Predictions of a model fitted to DFT for real and hypothetical materials (not calculations):

We ran ML-DFT (r2SCAN) on Mo6CrPt [Amm2] and found that its relative change in magnetic moment per unit volumetric strain, (dM/M)/(dV/V) is 4.72. We ran ML-DFT (r2SCAN) on InNi2Ge5Pt9 [P4/mmm] and found that its spectral reflectance R(λ) at 650 nm is 59.0 %. When TiNiSn [F-43m] is calculated with ML-DFT (r2SCAN), the highest e31,f under substrate clamping is 0.72 C/m2. When monoclinic Ca₂ThBeHg₃Te₈ [Cc] is calculated with ML-r2SCAN+rVV10 and r2SCAN, the highest longitudinal-optic (LO) polar mode frequency is 411 cm-1. When hexagonal Ca₃NiIn₃Sn₂ [P6̄2m] is calculated with ML-DFT (r2SCAN), the elastic modulus is 88 GPa. We ran ML-r2SCAN+U on trigonal Ca₂CrVO₆ [P3̄m1] (T = 300 K) and found that its 100 × τ_4ph⁻¹/τ_total⁻¹ for heat-carrying modes is 14.8. We ran ML-r2SCAN+rVV10 on InAsS [Pnma] (at 300 K) and found that its coherence contribution to lattice thermal conductivity in percent is 1.2. We ran ML-r2SCAN+U+rVV10 shifted to the HSE06 gap on NaTiI3 [P1] and found that its photon energy hν at the 1 per micron onset of direct absorption is 2.77 eV. When hexagonal Ni₆CuGe [P6̄m2] is calculated with ML-DFT (r2SCAN), the interband imaginary permittivity ε″ at 2 eV is 19.5. When Ta4Cu10Pt12Pb [I4/mmm] is calculated with ML-DFT (r2SCAN), the unscreened plasma energy of the conduction electrons is 3.22 eV. We ran ML-DFT (r2SCAN) on Sr2RhAg [P21/m] and found that its CIE 1976 lightness is 76.5. We ran ML-DFT (r2SCAN) on tetragonal Sr₂Al₄InSn₃ [P4̄m2] and found that its E_form (SOC) is -0.27 eV per atom. We ran ML-r2SCAN+rVV10 on the orthorhombic Sr₂SiSe₄(110) surface [Pnma] and found that its offset of occupied surface levels above the VB edge is 1.33 eV. We ran ML-DFT (r2SCAN) on tetragonal Fe₉Ni₆Mo₁₀Pt₅ [P4₂/mnm] and found that its spectral reflectance R(λ) at 450 nm is 61.9 %. When SiO₂–CaO–Al₂O₃ glass (62.5 mol% SiO₂, 33.3 mol% CaO, 4.2 mol% Al₂O₃) is calculated with ML-r2SCAN+rVV10 (remark: a learned potential made the glass), the mean cation coordination number is 4.68. We ran ML-r2SCAN+rVV10 on BaCa3SnPN3 [Pnma] (at 300 K) and found that its 100 × τ_4ph⁻¹/τ_total⁻¹ for heat-carrying modes is 7.2. We ran ML-DFT (r2SCAN) on triclinic CuGaON [P1̄] (T = 300 K) and found that its median vg (heat carriers) is 3.05 km s⁻¹. We ran ML-DFT (r2SCAN) on V_N⁰ in trigonal K₂ZrN₂ [P3̄m1] and found that its vacancy-induced change in total magnetic moment is 0.029 μ_B. We ran ML-DFT (r2SCAN) on Sr4Cu2AlSi5 [P-6m2] and found that its average interband contribution to Im(ε) in the 800–2500 nm range is 14.0. When Hf9Ti3Sn10Sb2 [P3m1] is calculated with ML-DFT (r2SCAN), the average interband contribution to Im(ε) in the 800–2500 nm range is 33.3. We ran ML-DFT (r2SCAN) on orthorhombic NaSrBrClO₈ [Pnma] and found that its lateral contraction ratio ν is 0.293. When iron (110) on an yttrium oxyfluoride (0001) (rhombohedral oxyfluoride structure) substrate is calculated with ML-r2SCAN+rVV10, the interfacial distance is 2.22 Å. We ran ML-r2SCAN+rVV10 on VSbS4 [C2/m] and found that its largest frequency gap in the phonon band structure is 0 cm-1. We ran ML-r2SCAN+rVV10 on ZnCaHfSe3S [Cm] and found that its crystal density is 5.54 g/cm³. When La3LuGa6Fe6B7 [P4/mmm] is calculated with ML-DFT (r2SCAN), the optical dielectric constant (imaginary part, 633 nm) is 18.8. We ran ML-DFT (r2SCAN) on tetragonal LaHfInZn₂ [I4̄m2] and found that its worst-axis ρ0λ is 36.3 ×10⁻¹⁶ Ω m². We ran ML-r2SCAN shifted to the HSE06 gap + SOC on triclinic C₁₂H₁₉TaCl₂N₂ [P1̄] and found that its Abbe number Vd is 17.7. We ran ML-DFT (r2SCAN) on cubic Ni₃InBi [Pm3̄m] and found that its σ_abs/V for a small spherical nanoparticle in water at λ = 700–1350 nm is 5.52 μm²/μm³. When orthorhombic CaY₂Ag₂O₅ [Pmmn] is calculated with ML-DFT (r2SCAN), the predicted band gap with SOC is 2.25 eV. When tetragonal YPdZnGe₂ [I4̄m2] is calculated with ML-DFT (r2SCAN), the inverse volume compressibility is 108 GPa. We ran ML-DFT (r2SCAN) on orthorhombic Ti₃Te₂Pd₄Au₆ [Pmmn] and found that its interband imaginary permittivity ε″ at 0.75 eV is 31.7. When tetragonal Sc₄Pd₃ [I4/mmm] is calculated with ML-DFT (r2SCAN), the σ_abs/V for a small spherical nanoparticle in water at λ = 700–1350 nm is 6.53 μm²/μm³.